Surrogate-model predictions

We ran estimated r²SCAN+rVV10 on the Ir (001)/W$_{2}$C (101) interface (remark: this method has passed no lab check, and failed one on pairs that react) and found that its work of separation is 5.38 J/m².
We ran estimated r²SCAN+rVV10 on Pt(111) on MgO(001) (rock salt structure) (remark: this method failed a lab check: a work of adhesion's change between two substrates) and found that its work of separation is 1.07 J/m².
We ran estimated r²SCAN+rVV10 on P6/mmm LaZn5(0001) on Imm2 Cu2SnTe3(121) and found that its work of separation is 1.66 J/m².
When monoclinic ZnWO$_{4}$ (010) on top of cubic CaO (100) is calculated with estimated r²SCAN+rVV10, the work of separation is 1.05 J/m².
We ran estimated r²SCAN+rVV10 on L12 HfIr$_{3}$ (110) on top of orthorhombic Rb$_{2}$ZnCl$_{4}$ (001) (remark: this method failed a lab check: work of separation) and found that its work of separation is 0.8 J/m².
When Zr(0001) on TiO2(101) (rutile structure) is calculated with estimated r²SCAN+rVV10 (remark: this method failed a lab check: a work of adhesion's change between two substrates), the work of separation is 2.91 J/m².
When I-42d CdSiAs2(110) on Fm-3m Rb2O(111) is calculated with estimated r²SCAN+rVV10, the work of separation is 0.39 J/m².
We ran estimated r²SCAN+rVV10 on CsCl-type HoHg (111) on top of cubic LaB$_{6}$ (111) and found that its work of separation is 2.06 J/m².
We ran estimated r²SCAN+rVV10 on rhombohedral PdCoO$_{2}$ (01-15) on top of cubic MgS (100) (remark: this method failed a lab check: work of separation) and found that its work of separation is 1.59 J/m².
We ran estimated r²SCAN+rVV10 on the Mg (0001)/WO$_{3}$ (001) interface (remark: this method failed a lab check: a work of adhesion's change between two substrates) and found that its work of separation is 1.91 J/m².
When hexagonal Ti$_{2}$AlC (0001) on top of tetragonal CuAlSe$_{2}$ (101) is calculated with estimated r²SCAN+rVV10 (remark: this method failed a lab check: work of separation), the work of separation is 2.64 J/m².
We ran estimated r²SCAN+rVV10 on Pnma TiSi(110) on Fm-3m HfC(100) and found that its work of separation is 2.2 J/m².
We ran estimated r²SCAN+rVV10 on orthorhombic Pd$_{3}$S (110) on top of hexagonal Nb$_{3}$Te$_{4}$ (10-10) and found that its work of separation is 1.99 J/m².
When Fd-3m LuIr2(110) on P213 RhSi(110) is calculated with estimated r²SCAN+rVV10, the work of separation is 4.23 J/m².
We ran estimated r²SCAN+rVV10 on Im-3m K(111) on P63mc ZnS(0001)B (remark: this method failed a lab check: work of separation) and found that its work of separation is 1.05 J/m².
When L21 Co$_{2}$FeAl (110) on top of orthorhombic Nb$_{3}$B$_{4}$ (001) is calculated with estimated r²SCAN+rVV10, the work of separation is 4.33 J/m².
We ran estimated r²SCAN+rVV10 on tetragonal MoO$_{2}$ (100) on top of marcasite-type CuSe$_{2}$ (010) and found that its work of separation is 0.77 J/m².
When cubic TmMg (100) on top of cubic ZrIr$_{3}$ (100) is calculated with estimated r²SCAN+rVV10, the work of separation is 4.66 J/m².
When tetragonal CdAs$_{2}$ (100) on top of fluorite ThO$_{2}$ (111) is calculated with estimated r²SCAN+rVV10, the work of separation is 0.48 J/m².
We ran estimated r²SCAN+rVV10 on cuprite Cu$_{2}$O (111) on top of cubic CoCr$_{2}$O$_{4}$ (111) and found that its work of separation is 1.34 J/m².
We ran estimated r²SCAN+rVV10 on tetragonal Nb$_{5}$Si$_{3}$ (101) on top of orthorhombic RbO (011) (remark: this method failed a lab check: work of separation) and found that its work of separation is 0.77 J/m².
We ran estimated r²SCAN+rVV10 on orthorhombic Y$_{3}$Ge$_{4}$ (001) on top of tetragonal CuAlSe$_{2}$ (110) (remark: this method failed a lab check: work of separation) and found that its work of separation is 1.58 J/m².
When Pna21 MgGeN2(100) on Fd-3m C(111) is calculated with estimated r²SCAN+rVV10, the work of separation is 3.53 J/m².
We ran estimated r²SCAN+rVV10 on tetragonal TaP (001) on top of tetragonal NbAs (001) and found that its work of separation is 6.48 J/m².